These notes report only estimates from a machine-learned model of what the named methods would give, not calculations or measurements. Some random noise has been added.

System: Ir(111) on fluorite-type CeO<sub>2</sub>(111) with chlorine at 0.38 monolayer coverage trapped beneath the film (remark: this method failed a lab check: a work of adhesion's change between two substrates); functional: ML-estimated r²SCAN+rVV10; work of separation: about 0.38 J/m².
For SrO-ended cubic perovskite-type SrTiO<sub>3</sub>(001) covered first with a sheet density of 2.6e14 chlorine atoms per cm² and then with Cu(111) (remark: not checked against measurements), we find the ML-estimated DFT-r2SCAN relaxed work of separation (cost per unit area of detaching the film, with the impurity on the more favourable face) to be 0.45 J/m².
ML-estimated DFT-r2SCAN | interstitial hafnium at the interface of Tl (hcp) on Ge(110) (remark: an idealized interface) | segregation energy (negative when the best interface site is more stable than a site inside the semiconductor) | about -2.2 eV
In the ML-estimated DFT-r2SCAN description of an interstitial titanium atom at the interface of Ge(001) with an overlayer of Pb (remark: an idealized interface), the segregation energy is -1.85 eV.
With the ML-estimated DFT-HSE06 functional, the association energy (isolated defects minus complex) for neutral defects for a defect pair of a nitrogen interstitial and carbon replacing selenium (N_i–C_Se) in 2H-Se2W works out to about 2.0 eV.
The table lists the ML-estimated DFT-HSE06 binding energy E_b (energy cost of separating the pair) for neutral pair from neutral constituents for interstitial Cr next to interstitial W in diamond-cubic Ge (Fd-3m) as about 2.0 eV.
